Surrogate-model predictions

With ML-predicted r2SCAN+rVV10, we obtain for a film of Ag2ZnSiS4 (010) on strontium indate (101) a work of separation of 0.55 J/m². Calculations on Fm-3m Pt(100) on P63mc BeO(10-10) with ML-predicted r2SCAN+rVV10 (remark: this method failed a lab check: work of separation) yield a work of separation of 1.33 J/m². With ML-predicted r2SCAN+rVV10, we obtain for Fm-3m AgCl(100) on Fd-3m Co3O4(100) a work of separation of 1.29 J/m². Calculations on a film of BaAg5 (0001) on aluminum (110) with ML-predicted r2SCAN+rVV10 yield a work of separation of 1.84 J/m².